{"formula": "La2Pt3Al9", "sg": "P-6m2", "case": "(10-12) surface", "xc": "ML-DFT-r2SCAN", "work function [eV]": 3.78}